monoclinic Ag4Sn (P2_1/m), (1 0 1) face by ML-DFT-r2SCAN → electron work function 4.35 eV
tetragonal CrMn2GaN (P4/mmm) by ML-DFT-r2SCAN → E_form -0.38 eV/atom
cubic TiW2O8 (P2_13), vanadium-for-Ti substitution by ML-r²SCAN with HSE06 band edges (remark: further charges may be stable) → (+1/0) defect level above the top of the valence band 2.45 eV
trigonal Si2S3 (P-31m) by ML-DFT-r2SCAN → shear modulus of elasticity 11.8 GPa
Si (110) with a Ti2N overlayer, with segregated La by ML-r²SCAN with HSE06 band edges (remark: this method failed a lab check) → n-type Schottky barrier height 0.34 eV
ML PtS2/Au (110) interface by ML-r²SCAN+rVV10 with HSE06 band edges (remark: this method failed a lab check) → n-type Schottky barrier height 0.84 eV
a-Fe74B12Ga7Ti7 by ML-DFT-r2SCAN (remark: a learned potential made the glass) → energy of formation ΔEf 0.02 eV/atom
orthorhombic MnAlRe2SiOs2 (Ima2), (2 3 3) face by ML-DFT-r2SCAN → electron work function 4.77 eV
rhombohedral La2Cu3 (R-3m) by ML-r²SCAN+rVV10 → E_form -0.09 eV/atom
rhombohedral PdPt3Si3 (R3m), (01-15) face by ML-DFT-r2SCAN → specific surface energy 1.26 J/m2
monoclinic ordered ScHf1.5Zr0.5 (C2/c) by ML-DFT-r2SCAN → shear modulus of elasticity 48.8 GPa
monoclinic YInBr4 (C2/m), (6 0 -1) face by ML-r²SCAN+rVV10 → IP 5.94 eV
β-Al1.25In0.25Ga0.5O3/β-Al0.75Ga1.25O3 on β-In0.5Ga1.5O3(−201) by an ML model of a dielectric-dependent hybrid + spin-orbit coupling (remark: this method failed a lab check) → conduction band offset ΔEc (positive if lower in the first layer) -0.23 eV
film of monoclinic In2Si2O7 (010) on trigonal La2O2S (0001) by ML-r²SCAN+rVV10 with HSE06 band edges → valence band offset ΔEv (positive if lower in the substrate) -1.74 eV
Al0.3125Ga0.6875Sb/InP on GaSb(110) by ML-HSE06 + spin-orbit coupling (remark: this method failed a lab check) → conduction band offset ΔEc (positive if lower in the first layer) -0.92 eV
Au in Cu at 700 K by ML-DFT-r2SCAN → free energy change per solute atom on segregation from the bulk to grain boundaries -0.32 eV